{"formula": "Pt3Ga5", "sg": "P6_3/mmc", "xc": "ML-r²SCAN", "plasma frequency [eV]": 5.2}
{"formula": "LaRh2SbSi", "sg": "I4mm", "xc": "ML-r²SCAN", "plasma frequency [eV]": 3.8}